Surrogate-model predictions

At the ML-predicted r2SCAN+rVV10 level, Be(0001) on KMgF3(110) (remark: this method failed a lab check: a work of adhesion's change between two substrates) shows a work of separation of 0.6 J/m². At the ML-predicted r2SCAN+rVV10 level, cubic YH2(111) on top of cubic BaF2(111) (remark: this method failed a lab check: work of separation) shows a work of separation of 0.5 J/m². At the ML-predicted r2SCAN+rVV10 level, rhombohedral MoS2(0001) on top of mullite-type Bi2Al4O9(100) shows a work of separation of 0.2 J/m². According to ML-predicted r2SCAN+rVV10, bcc W(100) on top of orthorhombic YSi(001) has a work of separation of 3.9 J/m². According to ML-predicted r2SCAN+rVV10, AuCu3-type TmIn3(110) on top of orthorhombic Ca3GeO(121) (remark: this method failed a lab check: work of separation) has a work of separation of 1.5 J/m². At the ML-predicted r2SCAN+rVV10 level, orthorhombic Cs2Se3(110) on top of rhombohedral Ba2NF(01-12) shows a work of separation of 0.5 J/m². According to ML-predicted r2SCAN+rVV10, P63/m Ti3Se4(10-10) on P3121 GaPO4(10-10) (remark: this method failed a lab check: work of separation) has a work of separation of 1.1 J/m². According to ML-predicted r2SCAN+rVV10, TaN(10-10) (P-62m) on top of tetragonal Nb21S8(110) has a work of separation of 4.7 J/m².